Within ML-r²SCAN+rVV10, monoclinic Cu$_{2}$Pb$_{2}$SrTe$_{4}$ [Cm, No. 8] is found to have an atomization energy per atom of 3.5 eV/atom.

monoclinic ordered Cs$_{0.75}$Li$_{0.25}$GaSi$_{2}$O$_{6}$ [P2, No. 3] was studied in ML-r²SCAN, where its atomization energy per atom equals 5.7 eV/atom.

Within ML-r²SCAN, Ni2Be3Si [P31m] is found to have an atomization energy per atom of 4.5 eV/atom.

PbCaGdNbO6 [P222] was studied in ML-r²SCAN, where its atomization energy per atom equals 6.1 eV/atom.